Estimated by a model fitted to DFT

Task: estimate the estimated r2SCAN+rVV10 result for the cubic MgPd (110)/orthorhombic CrB (111) interface.
Answer: work of separation 2.76 J/m^2

Task: estimate the estimated r2SCAN+rVV10 result for the cubic CdTe (110)/c-BN (100) interface.
Answer: work of separation 0.63 J/m^2

Task: estimate the estimated r2SCAN+rVV10 result for P42/mnm MnF2(100) on P-3m1 ZrS2(0001).
Answer: work of separation 0.27 J/m^2

Q: What does estimated r2SCAN+rVV10 give for W (110) in contact with β-NaFeO2-type MgSiN2 (100) (remark: this method failed its lab check)?
A: The work of separation is 2.58 J/m^2.

Q: What does estimated r2SCAN+rVV10 give for the trigonal Sc2C (0001)/tetragonal MoO2 (101) interface?
A: The work of separation is 3.99 J/m^2.

Q: What does estimated r2SCAN+rVV10 give for the tetragonal TiAlN2 (001) [rock salt (100)]/cubic NdB6 (111) interface?
A: The work of separation is 1.65 J/m^2.

Task: estimate the estimated r2SCAN+rVV10 result for the hexagonal CuScO2 (10-10)/trigonal SrMg2As2 (0001) interface.
Answer: work of separation 0.96 J/m^2

Task: estimate the estimated r2SCAN+rVV10 result for the hexagonal Tc (0001)/zinc-blende ZnTe (111)B interface (remark: this method failed a lab check: work of separation).
Answer: work of separation 2.05 J/m^2

Task: estimate the estimated r2SCAN+rVV10 result for Ca (001) in contact with MnP-type PdSi (011) (remark: this method has passed no lab check, and failed one on pairs that react).
Answer: work of separation 2.35 J/m^2

Task: estimate the estimated r2SCAN+rVV10 result for Pm-3m HfRu(110) on Fm-3m Pb(111).
Answer: work of separation 2.33 J/m^2

Q: What does estimated r2SCAN+rVV10 give for the cubic FeNi3 (110)/hexagonal WN (10-10) interface?
A: The work of separation is 3.02 J/m^2.

Task: estimate the estimated r2SCAN+rVV10 result for the rosiaite-type PbSb2O6 (11-20)/tetragonal MgH2 (101) interface.
Answer: work of separation 1.26 J/m^2

Task: estimate the estimated r2SCAN+rVV10 result for the tetragonal Hf2Si (211)/bcc Nb (110) interface.
Answer: work of separation 4.35 J/m^2

Q: What does estimated r2SCAN+rVV10 give for Ti (0001) in contact with B-type pentoxide-type Nb2O5 (111) (remark: this method failed a lab check: a work of adhesion's change between two substrates)?
A: The work of separation is 3.82 J/m^2.

Q: What does estimated r2SCAN+rVV10 give for P4/mcc NbTe4(111) on Imm2 SrSi6N8(010) (remark: this method failed a lab check: work of separation)?
A: The work of separation is 0.91 J/m^2.

Task: estimate the estimated r2SCAN+rVV10 result for the trigonal Co2AlSi2 (01-11)/hexagonal Ta3AlC2 (0001) interface.
Answer: work of separation 4.5 J/m^2

Q: What does estimated r2SCAN+rVV10 give for the cubic LiBr (100)/cubic BaTe (100) interface?
A: The work of separation is 0.27 J/m^2.

Task: estimate the estimated r2SCAN+rVV10 result for Pm-3m SrHg(111) on R-3m LiCoO2(0001) (remark: this method failed a lab check: work of separation).
Answer: work of separation 1.48 J/m^2

Q: What does estimated r2SCAN+rVV10 give for W (110) in contact with MnP-type NiGe (210) (remark: this method has passed no lab check, and failed one on pairs that react)?
A: The work of separation is 3.61 J/m^2.

Task: estimate the estimated r2SCAN+rVV10 result for the oP10-CrB4 (101)/tetragonal Pd4Se (100) interface.
Answer: work of separation 3.7 J/m^2

Q: What does estimated r2SCAN+rVV10 give for the hexagonal Hf (10-10)/hexagonal V2AlC (10-10) interface?
A: The work of separation is 3.53 J/m^2.

Task: estimate the estimated r2SCAN+rVV10 result for Pm-3m SrHg(100) on Fm-3m CaF2(110) (remark: this method failed a lab check: work of separation).
Answer: work of separation 0.59 J/m^2

Task: estimate the estimated r2SCAN+rVV10 result for the cubic Cu3Au (111)/cubic Fe4N (100) interface.
Answer: work of separation 3.4 J/m^2

Task: estimate the estimated r2SCAN+rVV10 result for P42/mnm MgSb2O6(100) on Fm-3m BaSe(100).
Answer: work of separation 0.79 J/m^2